compound & functional & interfacial dipole energy [eV] \\
\hline
hexagonal LaGa$_2$(0001)/cubic SrTe(100) interface & ML-r²SCAN+rVV10 & 1.07 \\
R-3c Al6Ge5(11-20) on Fm-3m Li2Te(111) & ML-r²SCAN+rVV10 & 1.54 \\
orthorhombic PdSe$_2$(001)/trigonal SiO$_2$(10-11) interface, coincidence cell 2 & ML-r²SCAN+rVV10 & -2.19 \\
tetragonal YVO$_4$(100)/orthorhombic LaRhO$_3$(110) interface & ML-r²SCAN+rVV10 & 1.44 \\
orthorhombic SrHfO$_3$(010)/rhombohedral AlF$_3$(01-12) interface & ML-r²SCAN+rVV10 & -2.57 \\
rhombohedral RbSmO$_2$(10-14)/trigonal CaMg$_2$Sb$_2$(0001) interface & ML-r²SCAN+rVV10 & -2.42 \\
Fm-3m Al(111) on I4/mmm XeF2(110) & ML-r²SCAN+rVV10 & -1.26 \\
orthorhombic Nb$_2$B$_3$(010)/rhombohedral KTbS$_2$(10-14) interface & ML-r²SCAN+rVV10 & 1.39 \\
hexagonal Zr$_5$Al$_3$C(10-10)/orthorhombic Ag$_2$BaSnS$_4$(100) interface & ML-r²SCAN+rVV10 & -0.19 \\
cubic Mg$_2$Sn(111)/cubic CsHgF$_3$(100) interface, coincidence cell 2 & ML-r²SCAN+rVV10 & -1.31 \\
Fm-3m SrF2(111) on F-43m InSb(100) & ML-r²SCAN+rVV10 & -0.84 \\
F-43m YNiBi(100) on Fm-3m SrO(100) & ML-r²SCAN+rVV10 & 2.40 \\
rhombohedral SrCN$_2$(11-20)/cubic GaAs(110) interface & ML-r²SCAN+rVV10 & -2.61 \\
I4/mmm Ba2ZrO4(001) on I-42d CuPN2(101) & ML-r²SCAN+rVV10 & -2.36 \\
hexagonal CdBr$_2$(0001) [4H polytype]/SiC(110) (F-43m) interface & ML-r²SCAN+rVV10 & -0.34 \\
hexagonal InGaO$_3$(0001)/trigonal PtS$_2$(0001) interface & ML-r²SCAN+rVV10 & 0.13 \\
cubic Ca$_2$Ta$_2$O$_7$(110)/orthorhombic CaSc$_2$O$_4$(001) interface & ML-r²SCAN+rVV10 & 0.34 \\
cubic RuAl(100)/PbSnO$_3$(100) (Pm-3m) interface & ML-r²SCAN+rVV10 & 0.22 \\
cubic MgRh$_2$O$_4$(110)/cubic CaF$_2$(110) interface & ML-r²SCAN+rVV10 & 1.71 \\
cubic KI(100)/orthorhombic NaAlF$_4$(010) interface & ML-r²SCAN+rVV10 & 0.48 \\
trigonal ZrSe$_2$(0001)/cubic MgAl$_2$O$_4$(111) interface & ML-r²SCAN+rVV10 & 1.35 \\
cubic MgRh$_2$O$_4$(110)/hexagonal BN(0001) interface & ML-r²SCAN+rVV10 & 0.28 \\
tetragonal Mo$_2$N(001)/rhombohedral AgScO$_2$(01-12) interface & ML-r²SCAN+rVV10 & 0.14 \\
orthorhombic Si$_2$N$_2$O(010)/cubic InP(110) interface & ML-r²SCAN+rVV10 & 0.77 \\
tetragonal In(101)/cubic Gd$_2$O$_3$(110) interface & ML-r²SCAN+rVV10 & 1.89 \\
cubic La$_2$O$_3$(110)/trigonal MgCl$_2$(0001) interface & ML-r²SCAN+rVV10 & 0.14 \\
orthorhombic Cu$_2$HgSiS$_4$(110)/rhombohedral Ba$_3$V$_2$O$_8$(01-12) interface & ML-r²SCAN+rVV10 & 1.36 \\
trigonal SrZn$_2$As$_2$(10-11)/rhombohedral CdCl$_2$(0001) interface & ML-r²SCAN+rVV10 & -0.05 \\
orthorhombic InGaN$_2$(100) [wurtzite (11-20)]/cubic BeSe(110) interface & ML-r²SCAN+rVV10 & -0.88 \\
cubic Al(100)/tetragonal Ba$_3$SiO$_5$(112) interface & ML-r²SCAN+rVV10 & 2.98 \\
cubic Pd(100)/tetragonal Ga$_2$AsP(001) [zincblende (100)] interface & ML-r²SCAN+rVV10 & 0.52 \\
tetragonal W$_5$Si$_3$(101)/tetragonal CaMoO$_4$(001) interface & ML-r²SCAN+rVV10 & 0.42 \\